Estimates, from a fitted model

# ML-estimated refractive index
Al0.36Tl0.64N = 2.9
RbIn4IO8 = 2.0
SrCa(GeO3)2 = 1.8
Cu2TiSi2O8 = 1.9
Ca0.04Ba0.96MgC2O6 [R-3c, #167] = 1.7
Hg(NH3)2F2 = 1.6
Sr2Cu0.95Cd0.05O3 = 2.3
Rb3AsS3 = 1.9
Na2Cu2(SeO4)3 = 1.7
FeCl0.96Br0.04O = 2.2
Sr3Gd12Nb2O26 = 2.0
SrCdP2O7 = 1.7
Rb6Se2ClO8F = 1.5
LuRhS3 = 3.6
Tb2B5F21 = 1.3
MgCuSiO4 = 1.8